Within ML-DFT (r2SCAN), Gd3AlS6 (C2) (remark: without LO-TO splitting) is found to have a highest phonon wavenumber at q = 0 (without LO–TO splitting) of 428 cm^-1.
A dilute Ta solute in Ir (P63/mmc) was studied in ML-DFT (r2SCAN), where its heat of solution with respect to the pure elemental solute equals -2.32 eV.
Within an ML model of a learned potential, a-GeSbTeS (atomic ratio Ge:Sb:Te:S = 27:6:48:19) is found to have a mass density (ρ) of 4.81 g/cm^3.
Within ML-r2SCAN+D3, a-GaAsTeSe (atomic ratio Ga:As:Te:Se = 11:40:31:18) (remark: a learned potential made the glass) is found to have an E_form of -0.05 eV per atom.
Zn0.5625Cd0.4375S/In0.125Ga0.875As0.5625P0.4375 on Al0.6875Ga0.3125As(001) was studied in ML-HSE06 + SOC (remark: this method failed a lab check), where its valence band offset Ev(first layer) − Ev(second layer) equals -1.29 eV.
tristrontium diarsenate (Sr3(AsO4)2) (C2/m) (for T = 300 K) was studied in ML-DFT (r2SCAN), where its lattice thermal conductivity κl in the absence of isotopic disorder equals 1.53 W/m-K.
the interface of CdTe with Zn0.1875Mg0.8125S0.0625Te0.9375 (substrate: CdTe(110)) was studied in ML-HSE06 + SOC (remark: this method failed a lab check), where its conduction band offset Ec(second layer) − Ec(first layer) equals 0.61 eV.
Ba3CoSb2O9 (P6_3/mmc) was studied in ML-r2SCAN+U and HSE06, where its ε(0) equals 18.7.
BaInTaO5 (C2/c) was studied in ML-DFT (r2SCAN), where its ε(0) equals 24.4.
Within ML-DFT (r2SCAN), PbBiAlTiO6 (P4/m) (remark: without LO-TO splitting) is found to have a highest phonon wavenumber at q = 0 (without LO–TO splitting) of 854 cm^-1.
Within ML-hybrid DFT (HSE06), Ba2YAsO6 (P2_1/c) is found to have a predicted electronic band gap of 5.56 eV.
Within ML-HSE06 + SOC, the interface of InP with CdMgS (25% Cd) (substrate: GaAs(001)) (remark: this method failed a lab check) is found to have a valence band offset Ev(first layer) − Ev(second layer) of 1.83 eV.
Within ML-PBEsol+U, CoGe2SeS6 (P2_1/c) is found to have an ε(0) of 10.5.
Within ML-r2SCAN with HSE06 band edges, the ZrRh3/SiGe (100) contact (remark: this method failed a lab check) is found to have a ΦBn of 0.69 eV.
MoSi2 (110) (I4/mmm) deposited on AgI (110) (F-43m), fit 2 was studied in ML-r2SCAN+rVV10 with HSE06 band edges (remark: this method failed a lab check), where its ΦBn equals 0.93 eV.
Within ML-r2SCAN+rVV10, Ca5MnSe6 (C2/m) is found to have an electron effective mass m* of 0.53 m0.
Within ML-r2SCAN with HSE06 band edges, a La substitutional on Ca in titanite (calcium titanosilicate) (C2/c) (at the defect's most favorable μ limit) (remark: further charges may be stable) is found to have a ΔHf (EF = E_VBM + Eg/2) of -1.68 eV.
Within ML-DFT (r2SCAN), a LaRuPd2Al4(01-18) slab (R-3m) is found to have a vacuum work function of 4.04 eV.
Within ML-r2SCAN+rVV10 with HSE06 band edges, Ag2F (10-10) (P-3m1) deposited on Al2O3 (100) (C2/m) (remark: this method failed a lab check) is found to have a ΦBn of 3.71 eV.
Ta2O5 (110) (C2/c)/RbAgO (110) (I4/mmm) was studied in ML-r2SCAN+rVV10 with HSE06 band edges, where its valence band offset Ev(film) − Ev(substrate) equals -0.36 eV.
Within ML-r2SCAN+rVV10 with HSE06 band edges, LaZn (100) (Pm-3m) deposited on CoAl2O4 (100) (Fd-3m) (remark: this method failed a lab check) is found to have a ΦBn of 2.32 eV.
Within ML-r2SCAN with HSE06's shift, a-Hf–Ge–La–O–N (26.7 at.% Hf, 7.7 at.% Ge, 4.3 at.% La, 33.1 at.% O and 28.2 at.% N) (remark: a learned potential made the glass; this method failed a lab check) is found to have a predicted optical band gap (Tauc) of 3.39 eV.
Within ML-hybrid DFT (HSE06), BaB4O7 (Pmn21) is found to have a predicted electronic band gap of 8.92 eV.
The (01-15) surface of Ga3S2 (R-3m) was studied in ML-vdW-DF-cx, where its vacuum work function equals 4.56 eV.
a NaCa3O2(103) slab (Pmmn) was studied in ML-DFT (r2SCAN), where its vacuum work function equals 2.66 eV.
A dilute Cu impurity in metallic silver (Ag) (P6_3/mmc) was studied in ML-DFT (r2SCAN), where its heat of solution with respect to the pure elemental solute equals 0.44 eV.
TiAl (101) on top of Ti-terminated TiB2 (0001) (aluminium diboride type) was studied in ML-r2SCAN+rVV10 (remark: this method failed a lab check), where its work of separation W_sep equals 4.39 J m⁻².
β-Al0.5In0.5GaO3/β-Ga2O3 on β-Al0.75In0.5Ga0.75O3(010) was studied in an ML model of a dielectric-dependent hybrid + SOC (remark: this method failed a lab check), where its conduction band offset Ec(second layer) − Ec(first layer) equals 0.02 eV.
Within ML-r2SCAN+rVV10 with HSE06 band edges, CuAu(101) on Li3PO4(110) (lithiophosphate structure) is found to have a ΦBn of 5.02 eV.
the interface of β-(Al0.625Ga0.375)2O3 with β-Al1.25In0.5Ga0.25O3 (substrate: β-AlGaO3(001)) was studied in an ML model of a dielectric-dependent hybrid + SOC (remark: this method failed a lab check), where its valence band offset Ev(first layer) − Ev(second layer) equals -0.24 eV.
Sn5Te2SO2 (P-1) was studied in ML-r2SCAN+rVV10, where its electron effective mass m* equals 0.33 m0.
the interface of InAsP (25% P) with AlAsSb (50% Sb) (substrate: InP(001)) was studied in ML-HSE06 + SOC (remark: this method failed a lab check), where its valence band offset Ev(first layer) − Ev(second layer) equals 0.04 eV.